Rough figures, taken from calculations and perturbed at random.

Using approximate r2SCAN+rVV10, we find that the ideal work of separation (W_sep) for CuZn(110) bonded to Ta2O5(110) (B-type pentoxide structure) (remark: this method failed a lab check: a work of adhesion's change between two substrates) is about 0.97 J m⁻².
The ideal work of separation (W_sep) for Ag(111) bonded to Zr-terminated SrZrO3(010) (orthorhombic perovskite structure) (remark: this method failed a lab check: a work of adhesion's change between two substrates), according to approximate r2SCAN+rVV10, is 1.1 J m⁻².
With approximate r2SCAN+rVV10, the separation work for P63/mmc MoTe2(0001) on P-3m1 HfS2(0001) is about 0.48 J m⁻².
Property: separation work; system: Cc Cu2SiSe3(010) with a Pnma Sb2S3(100) overlayer; approximate r2SCAN+rVV10 value: 1.0 J m⁻².
The approximate r2SCAN+rVV10 result for the separation work of Fm-3m ScSe(100) on Fm-3m Fe3Si(100) is about 1.97 J m⁻².
Applied to R-3m RbTbSe2(10-14) with an I-43m Pd16S7(110) overlayer (remark: this method failed a lab check: work of separation), approximate r2SCAN+rVV10 gives the separation work as 0.62 J m⁻².
The short answer is that the approximate r2SCAN+rVV10 separation work for R3m MoS2(0001) on P21/m PbTi3O7(001) is 0.76 J m⁻².
For Cu(111) bonded to MoB2(01−12) (rhombohedral MoB2 structure), the ideal work of separation (W_sep) at the approximate r2SCAN+rVV10 level of theory is 3.04 J m⁻².
Modelling Pmn21 WTe2(001) with a Pm-3m SmRh(110) overlayer with approximate r2SCAN+rVV10, one finds that the separation work is about 1.06 J m⁻².
